1. strontium dialuminate (110) (C2/c) deposited on 6H silicon carbide (0001)B: ML-r2SCAN+rVV10 with HSE06 band edges conduction offset (film less substrate) -0.06 eV